CdTe(001)/YGa₂ interface / ML-r2SCAN / energy per unit interface area: -0.01 J m-2
MgO₃Te₂ [Pnma], (100) surface, from the bulk band edges / ML-r2SCAN / VBM depth below vacuum: 5.02 eV